Machine-learning estimates, not calculations

| Compound | Functional | Remark | Result |
|---|---|---|---|
| cubic HfO₂(111)/OsSb₂(110) junction | ML-r²SCAN+rVV10 | - | separation work 0.5 J/m2 |
| C2/m Ni3Sn4(001) on P-3m1 MgI2(0001) | ML-r²SCAN+rVV10 | this method failed a lab check: work of separation | separation work 0.26 J/m2 |
| K₃P(101̄0)/NaNO₃(101̄1) junction | ML-r²SCAN+rVV10 | - | separation work 0.5 J/m2 |
| P63/mmc NiSb(10-10) on I4/m CsAgO(101) | ML-r²SCAN+rVV10 | this method failed a lab check: work of separation | separation work 0.42 J/m2 |
| LaNi₂(110)/MoP(101̄1) junction | ML-r²SCAN+rVV10 | - | separation work 3.18 J/m2 |
| P6/mmm TaB2(10-12) on P212121 BaGeO3(001) | ML-r²SCAN+rVV10 | this method failed a lab check: work of separation | separation work 1.48 J/m2 |
| Nb₅N₆(101̄2)/AlF₃(011̄2) junction | ML-r²SCAN+rVV10 | this method failed a lab check: work of separation | separation work 1.08 J/m2 |
| CdAs₂(110)/Si₂N₂O(100) junction | ML-r²SCAN+rVV10 | - | separation work 1.6 J/m2 |
| Tm(101̄1)/V₃Sb(111) junction | ML-r²SCAN+rVV10 | - | separation work 3.25 J/m2 |
| P4132 Mo3Al2C(110) on Cmcm Al2TiO5(010) | ML-r²SCAN+rVV10 | this method failed a lab check: work of separation | separation work 1.69 J/m2 |
| P63/mmc Mo2GaC(10-12) on P-3m1 SnS2(0001) | ML-r²SCAN+rVV10 | this method failed a lab check: work of separation | separation work 1.42 J/m2 |
| BaNb₄O₆(001)/NbAs(001) junction | ML-r²SCAN+rVV10 | - | separation work 2.66 J/m2 |
| ScSb(100)/PbZrO₃(001) junction | ML-r²SCAN+rVV10 | this method failed a lab check: work of separation | separation work 1.28 J/m2 |
| Pnma NiGe(001) on F-43m NiMnSb(111) | ML-r²SCAN+rVV10 | - | separation work 2.83 J/m2 |
| Au(111)/SrIn₂O₄(100) junction | ML-r²SCAN+rVV10 | this method failed a lab check: work of separation | separation work 1.27 J/m2 |
| YB₄(100)/NdCd(110) junction | ML-r²SCAN+rVV10 | - | separation work 2.52 J/m2 |
| TiN(100)/Cu₃VS₄(100) junction | ML-r²SCAN+rVV10 | this method failed a lab check: work of separation | separation work 1.04 J/m2 |
| C2/m Y2Si2O7(010) on Fm-3m ZrO2(111) | ML-r²SCAN+rVV10 | - | separation work 1.15 J/m2 |
| AlF₃(101̄4)/SiO₂(100) (P4₁2₁2) junction | ML-r²SCAN+rVV10 | - | separation work 2.48 J/m2 |
| VP(101̄0)/LiGa(110) junction | ML-r²SCAN+rVV10 | - | separation work 1.71 J/m2 |
| Sr(001) on CaO(001) (rock salt structure) | ML-r²SCAN+rVV10 | this method failed a lab check: a work of adhesion's change between two substrates | ideal work of separation (W_sep) 0.35 J/m2 |
| Pb(111)/TiC(100) junction | ML-r²SCAN+rVV10 | - | separation work 1.32 J/m2 |
| Y₂C₃(100)/cubic CdS(100) junction | ML-r²SCAN+rVV10 | this method failed a lab check: work of separation | separation work 2.21 J/m2 |
| Li(111)/Dy(0001) junction | ML-r²SCAN+rVV10 | - | separation work 1.39 J/m2 |